Hf3Ga4C6 [R-3m] by ML-r2SCAN → resistivity at 300 K 34.0 μΩ cm
Ga6SeO12 [R-3], substitutional barium on the gallium site by ML-r2SCAN with HSE06 band edges (remark: further charges may be stable) → transition level above valence band (0/-1) 1.51 eV
Ba2CdF6 [Cmce] by ML-PBE0 → formation energy -3.46 eV per atom
Si3N4 (10-10) [P63/m] deposited on PbSe (100) [Fm-3m] by ML-r2SCAN+rVV10 (remark: this method failed a lab check) → work of separation 1.33 J/m²
Ba16O15Te [Cmm2], interstitial hydrogen atom by an ML model of the study of a defect (r2SCAN, against HSE06's band edges) (remark: further charges may be stable) → defect's formation energy in mid-gap, under the growth that favours it 0.12 eV
Cr4In4GaSe4 [Amm2] by ML-r2SCAN → formation energy -0.35 eV per atom
Hf3Mg5ZrSc2 [P4mm] by ML-r2SCAN → plasma frequency 2.88 eV
amorphous S4Sb96 by ML-r2SCAN+rVV10 (remark: a learned potential made the glass) → formation energy 0.09 eV/atom